* Co (P6_3/mmc, hexagonal), isolated Sr impurity: ML-r²SCAN heat of solution from its element 4.6 eV